| Compound | Symmetry | System | Theory | Remark | Result |
|---|---|---|---|---|---|
| CrSb2F12 | P-1 | - | ML-r2SCAN+U | without LO-TO splitting | highest Γ-point phonon frequency 685 cm^-1 |
| Sn3(AsO4)2 | P21/c | (10-2) surface, from the bulk band edges | ML-HSE06 | - | VBM depth below vacuum 6.28 eV |
| Tb3CuSiSe7 | P63 | Pd on Tb's site | ML-DD-RSH-CAM | further charges may be stable; 4f levels left out | acceptor level (0/-) above E_v 0.51 eV |
| Mo2Cu2O5 | P2/m | - | ML-LDA | - | bulk modulus 156 GPa |
| Ru4TaAl3 | I4/mmm | - | an ML model of the bands' velocities (r2SCAN, with PBEsol's spin-orbit correction) | - | unscreened plasma frequency ω_p from the r²SCAN functional 4.84 eV |
| Ta2Ni–CdS (0001) interface | - | - | ML-r2SCAN | - | interfacial energy per unit area (γ_int) 0.15 J m-2 |
| ZnSm3N(310) | Pm-3m | - | ML-r2SCAN | - | vacuum work function 2.66 eV |
| Cs3C14 | P-3m1 | (10-10) surface | ML-r2SCAN | - | vacuum work function 2.18 eV |
| CdSr2S3(0001) | P-3m1 | from the bulk band edges | ML-HSE06 | - | VBM depth below vacuum 6.32 eV |
| MgKSb | P4/nmm | - | ML-r2SCAN+rVV10 | - | hole effective mass 0.68 m₀ |
| C6H6CrN4S2 | P212121 | - | ML-HSE06 | - | predicted band gap E_g 2.95 eV |
| V3Nb2Ge3Se15S8(110) | P-1 | from the bulk band edges | ML-HSE06 | - | VBM depth below vacuum 5.80 eV |
| Sn3AuSe2(0001) | P-3m1 | - | ML-r2SCAN+rVV10 | - | γ_surf 0.45 J m-2 |
| CuCaO2 | P21/m | - | ML-r2SCAN+rVV10 | without LO-TO splitting | highest Γ-point phonon frequency 612 cm^-1 |
| FeMgLi2O4 | C2221 | - | ML-r2SCAN+U | - | predicted band gap E_g 1.07 eV |
| TiTa8 | C2/m | - | ML-r2SCAN | - | predicted band gap E_g 0.00 eV |
| GaIn8Mg2(104) | P4/mmm | - | ML-r2SCAN | - | S adsorption energy (r2SCAN) -1.16 eV |
| RhMoNb3 | I4mm | - | ML-r2SCAN+rVV10 | - | shear modulus of elasticity 76 GPa |
| amorphous Al63B24Ga13 oxynitride with 19% N | - | - | ML-r2SCAN+rVV10 | a learned potential made the glass | formation energy per atom -2.52 eV/atom |
| Co | Fm-3m | dilute Sn solute | ML-r2SCAN | - | solution energy relative to the elemental solute 0.65 eV |
| K2Li(NH2)3 | P42/m | (100) surface, from the bulk band edges | ML-r2SCAN | - | VBM depth below vacuum 3.38 eV |
| ScAlSi | P-62m | Al migration by the interstitial mechanism, path: the easiest | ML-r2SCAN on a learned potential's paths | - | migration barrier 0.51 eV |
| InSc2KS4 | P2/m | nitrogen substitutional on sulfur | ML-r2SCAN with HSE06 band edges | further charges may be stable | acceptor level (0/-) above E_v 0.03 eV |
| amorphous W91Si9 oxynitride with 21% N | - | - | ML-r2SCAN+rVV10 | a learned potential made the glass | density ρ 6.34 g/cm^3 |